Ti6Rh5Pt (space group Immm, no. 71), Pt/Ti site exchange, charge: 0 by ML-r2SCAN meta-GGA → close anti-site pair energy 0.85 eV